Estimates for ideal, clean interfaces

1. P42/mnm V8N (100)/Fd-3m ZnGa2O4 (110) interface: ML-predicted r²SCAN+rVV10 (remark: this method failed a lab check: work of separation) W_sep 3.43 J/m²
2. Im-3m Ta(110) on P6/mmm TaB2(10-12): ML-predicted r²SCAN+rVV10 W_sep 4.63 J/m²
3. Pnma MoGe2(001) on Pm-3m TbZn(110): ML-predicted r²SCAN+rVV10 W_sep 3.03 J/m²
4. Tl (0001)–B-terminated YB2 (0001) (aluminium diboride structure) interface: ML-predicted r²SCAN+rVV10 (remark: this method has passed no lab check, and failed one on pairs that react) W_sep 2.11 J/m²
5. P63mc CuI(10-10) on P63mc InN(0001)A: ML-predicted r²SCAN+rVV10 W_sep 0.95 J/m²
6. P63/mmc SrAgP(10-14) on Fm-3m CsF(100): ML-predicted r²SCAN+rVV10 W_sep 0.59 J/m²
7. Fm-3m Ir (111)/Ibam V6Si5 (010) interface: ML-predicted r²SCAN+rVV10 W_sep 5.29 J/m²
8. P-31m InSiTe3 (0001)/R-3m KErS2 (0001) interface: ML-predicted r²SCAN+rVV10 W_sep 0.3 J/m²
9. Fm-3m Rh (111)/P-4m2 HgCdTe2 (100) [zincblende (110)] interface: ML-predicted r²SCAN+rVV10 (remark: this method failed a lab check: work of separation) W_sep 1.81 J/m²
10. P63/mmc Ti (10-11)/R-3 BaSnF6 (01-12) interface: ML-predicted r²SCAN+rVV10 (remark: this method failed a lab check: work of separation) W_sep 3.54 J/m²
11. I4/mcm Ir3Si (101)/I-42m V3S (101) interface: ML-predicted r²SCAN+rVV10 W_sep 4.51 J/m²
12. R-3m HgIn(01-12) on Pnma PtSi(100): ML-predicted r²SCAN+rVV10 W_sep 1.94 J/m²
13. P42/nmc HfO2 (001)/Fm-3m KF (100) interface: ML-predicted r²SCAN+rVV10 W_sep 0.84 J/m²
14. Pm-3m HoRh (110)/Ccce AuSn4 (010) interface: ML-predicted r²SCAN+rVV10 W_sep 2.05 J/m²
15. Fddd TiGe2 (111)/Fm-3m Co (110) interface: ML-predicted r²SCAN+rVV10 W_sep 3.63 J/m²
16. Fd-3m LaNi2 (110)/P-3m1 Zr5Te6 (11-20) interface: ML-predicted r²SCAN+rVV10 W_sep 2.21 J/m²
17. R-3m KNdTe2 (0001)/R-3m Al4C3 (0001) interface: ML-predicted r²SCAN+rVV10 W_sep 0.26 J/m²
18. Pnma GdScO3 (100)/Fm-3m MgS (100) interface: ML-predicted r²SCAN+rVV10 W_sep 0.82 J/m²
19. P-31m Ta2N (10-10)/Pca21 ZrO2 (100) interface: ML-predicted r²SCAN+rVV10 (remark: this method failed a lab check: work of separation) W_sep 3.3 J/m²
20. P-4m2 CdZnTe2 (112) [zincblende (110)]/F-43m InAs (100) interface: ML-predicted r²SCAN+rVV10 W_sep 0.66 J/m²
21. I4/mcm W5Si3 (110)/R-3m PtCoO2 (0001) interface: ML-predicted r²SCAN+rVV10 W_sep 6.53 J/m²
22. Fm-3m LaSe(100) on Fm-3m PbS(110): ML-predicted r²SCAN+rVV10 (remark: this method failed a lab check: work of separation) W_sep 1 J/m²
23. P41212 Ti5Si4 (100)/P63/mmc NiSb (0001) interface: ML-predicted r²SCAN+rVV10 W_sep 3.88 J/m²
24. P63/mmc Sr (0001)/P-3m1 Ac2O3 (0001) interface: ML-predicted r²SCAN+rVV10 (remark: this method failed a lab check: work of separation) W_sep 0.92 J/m²